Formula, Symmetry, Case, Method, Remark, Valence band maximum below the vacuum level [eV]
La2Se3, P2_1/m, "(10-2) face, from the bulk band edges", ML-HSE06, -, 5.9
LiScSiO4, Pnma, "(100) face, from the bulk band edges", ML-HSE06, -, 6.1
Na2Mo2S3, P-1, "(001) face, from the bulk band edges", ML-r²SCAN, -, 2.9
Cu2CdSiTe2Se2, C2, "(001) face, from the bulk band edges", ML-HSE06, -, 5.2
Te2SeO7, Pmn2_1, "(110) face, from the bulk band edges", ML-HSE06, -, 8.3
BaSn(SeO4)2, C2/m, "(001) face, from the bulk band edges", ML-HSE06, -, 5.5
RbI, Pm-3m, "(110) face, from the bulk band edges", ML-r²SCAN+rVV10, -, 5.4
BaLa2WO7, P2_1/c, "(20-1) face, from the bulk band edges", ML-HSE06, -, 6.3
Ba2HfO4, I4/mmm, "(001) face, from the bulk band edges", ML-HSE06, -, 4.5
Cs4Bi2S5, Cm, "(10-1) face, from the bulk band edges", ML-HSE06, -, 4.5
MgZn2N2, P-3m1, "(0001) face, from the bulk band edges", ML-r²SCAN, -, 3.6
Sr4SiN4, P-1, "(100) face, from the bulk band edges", ML-HSE06, -, 2.2
MgBr2, P-3m1, "(01-12) face, from the bulk band edges", ML-HSE06, -, 8.0
Dy2MnSbO7, Imma, "(010) face, from the bulk band edges", ML-HSE06, 4f levels left out, 5.3
NaCaAsO4, Pnma, "(100) face, from the bulk band edges", ML-HSE06, -, 6.1
olivine-type Mg2SiSe4, -, "(121) face, from the bulk band edges", ML-HSE06, -, 6.7